Surrogate-model predictions

{"compound": "monoclinic ZrO2", "space_group": "P21/c", "system": "Fe interstitial next to the W-on-Zr substitution", "method": "ML-HSE06", "remark": "shallow levels aren't counted", "ε(+4/+3) above the valence band maximum [eV]": 1.99}